Neural-network predictions for materials that may not exist (not calculations)

[ML-r2SCAN] TiV2Cr8Fe9Mo4 (Pmm2): estimated band gap = 0.00 eV
[ML-r²SCAN+rVV10 with HSE06 band edges] monolayer PtS2 on Os(10-10) (remark: this method failed a lab check): electron barrier = 1.52 eV
[ML-r²SCAN+rVV10 with HSE06 band edges] CaF₂(111) grown on cubic CdS(110): valence offset (film less substrate) = -3.62 eV
[ML-r²SCAN+rVV10] Cu3Au(111) on YB-ended YB2(11−21) (aluminium diboride structure) (remark: this method failed a lab check): work of separation = 2.80 J/m²
[ML-r2SCAN] NaHfSe₂ (R3̄m): plasma frequency = 3.76 eV
[ML-r2SCAN] Ti₇Se₄ (C2/m): shear modulus = 49 GPa
[ML-r2SCAN] C₃₀H₂₂N₆ (P1̄): formation energy = 0.07 eV/atom
[ML-r2SCAN] Sr₅Pt₃ (I4/mcm), (411) face: work function = 2.61 eV